crystal	symmetry	method	predicted band-gap energy [eV]
SrInAlS4	Cmcm	ML-G0W0 with spin-orbit coupling	3.15